## Mg3Si4Ni6Ag9Ir2(11-20) surface (space group P3m1, No. 156)
ML-RPBE results
adsorption energy of H by RPBE: -0.44 eV

## junction between zinc oxide and In0.125Al0.3125Ga0.5625N (substrate: GaN(0001))
ML-HSE06 with spin–orbit coupling results
remark: this method failed a lab check
electron barrier from the first layer into the second: 0.35 eV

## Sc5Mn2SnPd3 (space group P1, No. 1)
ML-DFT-r2SCAN results
estimated band gap: 0.00 eV

## ZnGa2Cr2O7(0001) surface (space group R32, No. 155)
ML-DFT-r2SCAN results
surface energy: 1.24 J/m2

## junction between gallium arsenide and Si0.90625Ge0.09375 (substrate: Ge(001))
ML-HSE06 with spin–orbit coupling results
remark: this method failed a lab check
electron barrier from the first layer into the second: -0.63 eV

## K2UGeSe4 (space group I-4, No. 82)
ML-r²SCAN+rVV10 results
mean electron effective mass: 7.4 m_e

## platinum diselenide (0001) [P-3m1] with a copper(II) sulfide (0001) [P63/mmc] overlayer
ML-r²SCAN+rVV10 results
remark: this method failed a lab check
work of separation: 0.82 J/m²

## Dy5Se7 (space group C2/m, No. 12)
ML-DFT-HSE06 results
remark: 4f levels left out
estimated band gap: 0.00 eV

## ZnNi3O4 (space group P63/mmc, No. 194)
ML-r²SCAN+U results
estimated band gap: 2.31 eV

## YAg on GaAs(001)
ML-r²SCAN with HSE06 band edges results
remark: this method failed a lab check
electron barrier: 0.24 eV

## amorphous Si0.73Mg0.27O0.9N0.55
an ML model of a learned potential results
density: 2.71 g/cm³

## americium monotelluride (space group Fm-3m, No. 225)
ML-DFT-PBEsol results
estimated band gap: 0.00 eV

## Ba3Ta27Si2Pt7W3 (space group R-3m, No. 166)
ML-DFT-r2SCAN results
plasma frequency: 2.32 eV

## AgSnF3 (space group Pnma, No. 62)
ML-DFT-HSE06 results
estimated band gap: 3.63 eV

## In3BN4 (space group Cm, No. 8), boron–indium anti-site defect pair, charge: 0
ML-DFT-r2SCAN results
energy to exchange two nearby atoms: 0.48 eV

## hafnium oxide (001) [P42/nmc]/platinum diphosphide (110) [Pa-3] interface
ML-r²SCAN+rVV10 with HSE06 band edges results
valence offset (film less substrate): -3.34 eV